Estimated by a model fitted to DFT

Ge, Au on interstitial sites in the +1 charge state, diamond-cubic by surrogate r2SCAN => diffusion barrier 0.2 eV
polar orthorhombic HfO2, N_O–V_O pair carrying total charge -1 by ML-r2SCAN => rate-limiting migration barrier 2.83 eV
silicon, C on Si moving with a neighbouring V_Si with charge -2 by surrogate r2SCAN => rate-limiting migration barrier 2.56 eV
θ-Al2O3, F in interstitial configuration in charge state +1 by ML-predicted HSE06 => hopping barrier for long-range diffusion 1.93 eV